Estimated by a model fitted to DFT

Within surrogate DFT (r2SCAN), vacancy-assisted diffusion of substitutional Ni on Al sites in corundum alumina in R-3c (-4 charge state) is found to have a migration barrier of 2.3 eV.
S incorporated on the C sublattice complexed with S incorporated on the C sublattice in zinc-blende silicon carbide was studied in ML-hybrid DFT (HSE06) (remark: shallow levels aren't counted), where its (+4/+3) thermodynamic transition level above the valence band edge equals 1.68 eV.
Ca on Ga's site next to P on O's site in β-Ga2O3 in C2/m was studied in ML-estimated hybrid DFT (HSE06), where its pairing energy for Ca(Ga)^{-1} + P(O)^{0} ⇌ (Ca(Ga)–P(O))^{-1} (positive if bound) equals -0.22 eV.
Within ML-predicted hybrid DFT (HSE06), Fe incorporated on the Si sublattice complexed with Zr incorporated on the Si sublattice in β-silicon nitride is found to have a pairing energy for Fe(Si)^{-2} + Zr(Si)^{0} ⇌ (Fe(Si)–Zr(Si))^{-2} (positive if bound) of 0.46 eV.
Zn incorporated on the Ti sublattice complexed with the Ni interstitial in anatase titanium dioxide was studied in ML-predicted hybrid DFT (HSE06) (remark: shallow levels aren't counted), where its (0/−1) thermodynamic transition level above the valence band edge equals 2.61 eV.
Mg incorporated on the Si sublattice complexed with a Si vacancy defect in α-quartz silica was studied in surrogate hybrid DFT (HSE06), where its pairing energy for neutral pair from neutral constituents (positive if bound) equals 3.58 eV.
Substitutional N complexed with the K interstitial in germanium (Ge) was studied in ML-hybrid DFT (HSE06), where its pairing energy for E_F at the VBM (positive if bound) equals 0.33 eV.
Within surrogate DFT (r2SCAN), Ru hopping between interstitial positions in rhombohedral lithium tantalate in R3c (+2 charge state) is found to have a migration barrier of 2.61 eV.
Within ML-hybrid DFT (HSE06), Au incorporated on the Ge sublattice complexed with Be incorporated on the Ge sublattice in zinc-blende SiGe (chemically ordered alloy) (remark: shallow levels aren't counted) is found to have a (−2/−3) thermodynamic transition level above the valence band edge of 0.92 eV.
La incorporated on the Hf sublattice complexed with the vanadium interstitial in monoclinic hafnium oxide in P21/c was studied in ML-hybrid DFT (HSE06) (remark: shallow levels aren't counted), where its (+2/+1) thermodynamic transition level below the conduction band edge equals 3.05 eV.
Fe incorporated on the In sublattice complexed with the Fe interstitial in bixbyite indium oxide in Ia-3 was studied in ML-predicted hybrid DFT (HSE06), where its pairing energy for Fe(In)^{0} + Fe(i)^{+2} ⇌ (Fe(In)–Fe(i))^{+2} (positive if bound) equals 0.61 eV.
Se incorporated on the O sublattice complexed with the H interstitial in zinc oxide (ZnO) was studied in ML-hybrid DFT (HSE06), where its pairing energy for E_F at midgap (positive if bound) equals 0.09 eV.
N migration by the interstitial mechanism in CaF2 in Fm-3m (fluorite-type, charge -3) was studied in estimated DFT (r2SCAN), where its migration barrier equals 1.42 eV.
Within ML-estimated hybrid DFT (HSE06), P incorporated on the Se sublattice complexed with the C interstitial in 2H-tungsten diselenide is found to have a pairing energy for E_F at the VBM (positive if bound) of 1.68 eV.
Within ML-DFT (r2SCAN), vacancy-assisted diffusion of substitutional Te on O sites in α-quartz germanium dioxide in P3121 (+2 charge state) is found to have a migration barrier of 3.13 eV.
Ca incorporated on the Al sublattice complexed with Sn incorporated on the Al sublattice in aluminum nitride (AlN) was studied in ML-estimated hybrid DFT (HSE06) (remark: shallow levels aren't counted), where its (+1/0) thermodynamic transition level above the valence band edge equals 0.66 eV.
Within ML-estimated hybrid DFT (HSE06), B incorporated on the Be sublattice complexed with the Fe interstitial in wurtzite beryllium oxide is found to have a pairing energy for B(Be)^{+1} + Fe(i)^{+3} ⇌ (B(Be)–Fe(i))^{+4} (positive if bound) of -1.66 eV.
Al on the La site complexed with Na incorporated on the La sublattice in rhombohedral perovskite lanthanum aluminate was studied in ML-estimated hybrid DFT (HSE06), where its pairing energy for E_F at the CBM (positive if bound) equals -0.14 eV.
La on Mo's site next to interstitial Li in 2H-MoS2 in P63/mmc was studied in estimated hybrid DFT (HSE06), where its pairing energy for E_F at midgap (positive if bound) equals 0.46 eV.
Cd on Zr's site next to P on Zr's site in monoclinic ZrO2 in P21/c was studied in estimated hybrid DFT (HSE06) (remark: shallow levels aren't counted), where its (−1/−3) thermodynamic transition level above the valence band edge equals 4.49 eV.
Within ML-estimated DFT (r2SCAN), Pt hopping between interstitial positions in zinc selenide (ZnSe) (+2 charge state) is found to have a migration barrier of 0.78 eV.
Within surrogate hybrid DFT (HSE06), Sb on Ga's site next to interstitial Li in wurtzite GaN in P63mc is found to have a pairing energy for Sb(Ga)^{+2} + Li(i)^{+1} ⇌ (Sb(Ga)–Li(i))^{+3} (positive if bound) of -0.96 eV.
Within estimated hybrid DFT (HSE06), I incorporated on the O sublattice complexed with Y incorporated on the Hf sublattice in hafnium silicate (HfSiO4) in I41/amd is found to have a pairing energy for E_F at midgap (positive if bound) of 0.57 eV.
Re migration by the vacancy mechanism in C in Fd-3m (diamond-cubic, on C's site, paired with a vacancy of C, charge -2) was studied in estimated hybrid DFT (HSE06), where its migration barrier equals 7.56 eV.
Within surrogate hybrid DFT (HSE06), P incorporated on the Sb sublattice complexed with the Cr interstitial in gallium antimonide (GaSb) is found to have a pairing energy for P(Sb)^{0} + Cr(i)^{0} ⇌ (P(Sb)–Cr(i))^{0} (positive if bound) of 0.29 eV.
Ag incorporated on the Sr sublattice complexed with Sc incorporated on the Ti sublattice in tetragonal strontium titanate was studied in ML-hybrid DFT (HSE06), where its pairing energy for Ag(Sr)^{+1} + Sc(Ti)^{-1} ⇌ (Ag(Sr)–Sc(Ti))^{0} (positive if bound) equals 0.18 eV.
Vacancy-assisted diffusion of substitutional C on As sites in gallium arsenide (GaAs) (-1 charge state) was studied in surrogate hybrid DFT (HSE06), where its migration barrier equals 2.62 eV.
Within ML-estimated hybrid DFT (HSE06), Sc incorporated on the Zn sublattice complexed with the Li interstitial in zinc-blende ZnS is found to have a pairing energy for Sc(Zn)^{+1} + Li(i)^{+1} ⇌ (Sc(Zn)–Li(i))^{+2} (positive if bound) of -0.29 eV.
Within ML-estimated DFT (r2SCAN), W hopping between interstitial positions in zinc telluride (ZnTe) (+4 charge state) is found to have a migration barrier of 1.5 eV.
The Cr interstitial complexed with the N interstitial in silicon (Si) was studied in ML-predicted hybrid DFT (HSE06), where its pairing energy for neutral pair from neutral constituents (positive if bound) equals 2.17 eV.
Co migration by the interstitial mechanism in YF3 in Pnma (orthorhombic, charge +1) was studied in ML-predicted DFT (r2SCAN), where its migration barrier equals 1.35 eV.
Within ML-estimated hybrid DFT (HSE06), B incorporated on the Si sublattice complexed with N incorporated on the O sublattice in zirconium silicate (ZrSiO4) in I41/amd (remark: shallow levels aren't counted) is found to have a (+2/+1) thermodynamic transition level above the valence band edge of 1.85 eV.